Approximate values: calculated results with some random noise added.

The predicted binding energy for neutral pair from neutral constituents (energy released on pairing) for Ge on Ga's site next to a vacancy of Ga in beta-Ga2O3 (C2/m) (remark: v_Ga can rearrange into a lower defect), using approximate DFT-HSE06, is about 3.5 eV.
For a system consisting of a F–vacancy defect pair (F(O)–v(O)) in m-HfO2, the approximate DFT-HSE06 binding energy for neutral pair from neutral constituents (energy released on pairing) is 0.63 eV.
Entry for a C–C defect pair (C(Si)–C(Si)) in alpha-quartz SiO2 (#154) (remark: C_Si–C_Si(0) may not be converged): approximate DFT-HSE06 binding energy for neutral pair from neutral constituents (energy released on pairing) = about -0.8 eV.
The approximate DFT-HSE06 data give the binding energy for neutral pair from neutral constituents (energy released on pairing) for a Ca–vacancy defect pair (Ca(Ga)–v(N)) in GaN as about 3.70 eV.
In approximate DFT-HSE06, the binding energy for neutral pair from neutral constituents (energy released on pairing) associated with Si-site Be neighboring Si-site vanadium in 4H-SiC is 1.55 eV.
Entry for La on Hf's site next to N on O's site in monoclinic HfO2 (P21/c) (remark: La_Hf–N_O(0) has rearranged away from the named sites; the host may rearrange around La_Hf–N_O(0)): approximate DFT-HSE06 binding energy for neutral pair from neutral constituents (energy released on pairing) = about 1.82 eV.
The approximate DFT-HSE06 prediction for the binding energy for neutral pair from neutral constituents (energy released on pairing) of a B–F defect pair (B(Si)–F(O)) in hafnon (HfSiO4) is about 6.9 eV.
With the approximate DFT-HSE06 functional, the binding energy for neutral pair from neutral constituents (energy released on pairing) for a B–O defect pair (B(Si)–O(i)) in zinc blende SiGe (an ordered alloy) (remark: B_Si(-1) can rearrange into a lower defect) works out to 1.09 eV.
Property: binding energy for neutral pair from neutral constituents (energy released on pairing); system: a Li–Li defect pair (Li(Zn)–Li(Zn)) in ZnO (remark: a level of Li_Zn(0) may be missing; Li_Zn probably holds its hole too weakly here); approximate DFT-HSE06 value: about 0.04 eV.
Here the binding energy for neutral pair from neutral constituents (energy released on pairing) for a Ga–H defect pair (Ga(Si)–H(i)) in Si is given by approximate DFT-HSE06 as 1.69 eV.
For the binding energy for neutral pair from neutral constituents (energy released on pairing) of an In–N defect pair (In(Sn)–N(O)) in rutile SnO2, approximate DFT-HSE06 yields about 0.85 eV.
The approximate DFT-HSE06 binding energy for neutral pair from neutral constituents (energy released on pairing) for a F–H defect pair (F(i)–H(i)) in InGaZnO4 (#10, an ordered alloy) (remark: F_i can rearrange into a lower defect) is 3.22 eV.
For a B–Be defect pair (B(N)–Be(B)) in h-BN (#194), approximate DFT-HSE06 gives the binding energy for neutral pair from neutral constituents (energy released on pairing) as 2.78 eV.
Question: For a Mg–Y defect pair (Mg(Hf)–Y(Hf)) in monoclinic HfO2 (#14), what is the binding energy for neutral pair from neutral constituents (energy released on pairing) in approximate DFT-HSE06? Answer: 0.87 eV.
The approximate DFT-HSE06 functional places the binding energy for neutral pair from neutral constituents (energy released on pairing) for a B–F defect pair (B(Be)–F(O)) in wurtzite BeO (remark: B_Be–F_O can rearrange into a lower defect) at 3.14 eV.
With exchange and correlation described by approximate DFT-HSE06, the binding energy for neutral pair from neutral constituents (energy released on pairing) for Sb on Si's site next to a vacancy of Si in diamond cubic Si (Fd-3m) is about 1.85 eV.
